Values estimated by a neural network for materials that may not exist:

We ran ML-PBEsol on a (0001)-oriented surface of hexagonal Cr3GaGe2 in P6_3/mmc and found that its surface formation energy is 1.7 J/m².
We ran ML-r2SCAN+rVV10 on the (11-20) surface of BaCa2Te3 in P-3m1 and found that its surface formation energy is 0.6 J/m².